1. amorphous Sn2B2O7/GaN insulator-semiconductor interface: ML-r2SCAN with hybrid band edges (remark: a learned potential made the glass; this method failed a lab check) conduction-edge offset (Sn2B2O7 minus GaN) 0.17 eV
2. Sc2W3O12 in Pbcn, Mg on Sc's site: ML-DD-RSH-CAM (remark: further charges may be stable) (0/-) acceptor level above the valence band 2.40 eV
3. cubic Y2Ti2O7(110) contacted by orthorhombic Nb3B4(001): ML-r2SCAN+rVV10 with HSE06 band edges (remark: this method failed a lab check) Schottky barrier to the conduction band 0.57 eV
4. SiO2/HfO2 (amorphous, oxide dipole layer with Nd/Mg = 75/25): ML-r²SCAN (remark: a learned potential made the glass; this method failed a lab check; the HfO2 is largely crystalline) threshold voltage shift -0.543 V
5. rock-salt MgO(100) contacted by fcc Cu(100), fit 2: ML-r2SCAN+rVV10 with HSE06 band edges (remark: this method failed a lab check) Schottky barrier to the conduction band 3.43 eV
6. cubic Ba2FGa in Fm-3m, #225, (111)-oriented surface: ML-GGA-PBEsol work function 2.25 eV
7. orthorhombic MgCaO3 in Cmcm, #63: ML-PBEsol+U (remark: without LO-TO splitting) highest-frequency Γ mode without LO–TO splitting 896 cm^-1
8. triclinic C24H21F2NO3 in P1, #1, (02-1)-oriented surface: ML-r2SCAN+rVV10 ionization potential (IP) 5.48 eV
9. CsKAg2Te2 in P-3m1, neutral Te vacancy, Te-rich: ML-r2SCAN+rVV10 E_form 3.03 eV
10. triclinic Na12Fe3Cu2Ni2I18F15 in P-1, #2: ML-r2SCAN+U+rVV10 electron effective mass 4.9 m0
11. P63/mmc Ti2AlC(0001) on I41/amd TiO2(112): ML-r2SCAN+rVV10 with HSE06 band edges (remark: this method failed a lab check) Schottky barrier to the conduction band 0.14 eV
12. NbNi3 on AlN(000-1): ML-r2SCAN with HSE06 band edges (remark: this method failed a lab check) Schottky barrier to the conduction band 2.55 eV
13. Si0.875Sn0.125/Si0.75Ge0.25 on Si0.28125Ge0.71875(001): ML-HSE06 + SOC (remark: this method failed a lab check) band offset VBM(Si0.875Sn0.125) − VBM(Si0.75Ge0.25) 0.03 eV
14. tetragonal Sc2Pd4SnGe in P4/mmm, #123, Sc and Sn on each other's sites, charge: 0: ML-r²SCAN defect formation energy E_form of a closely spaced antisite pair 0.90 eV
15. Cmcm HfTe5(010) on C2/c Al2Ge2O7(11-1), fit 2: ML-r2SCAN+rVV10 with HSE06 band edges (remark: this method failed a lab check) Schottky barrier to the conduction band 1.45 eV
16. Cs2RbCoF6 in Cmcm: ML-r2SCAN+U modulus of rigidity 13.8 GPa